# Values estimated by a neural network for materials that may not exist (not simulated directly)

ML-r2SCAN with HSE06 band edges gives the Zr<sub>2</sub>Ni/GaN (0001) interface (remark: this method failed a lab check) an electron barrier of 0.67 eV.
ML-r2SCAN with HSE06 band edges gives the WRh<sub>3</sub>/AlAs (001) interface (remark: this method failed a lab check) an electron barrier of 0.95 eV.